# Learned estimates of DFT results for materials that may not exist (not first-principles results)

ML-HSE06 gives La₂Si₃PdAu₆ [P6/mmm] a predicted band gap E_g of 0.0 eV.
ML-DD-RSH-CAM with spin-orbit coupling predicts that RbCs3Ta4O12 [P312] has a predicted band gap E_g of 6.5 eV.
ML-HSE06 gives CrSc₅Au₆ [Immm] a predicted band gap E_g of 0.0 eV.
ML-HSE06 predicts that KRbLi₂F₄ [P-4] has a predicted band gap E_g of 8.8 eV.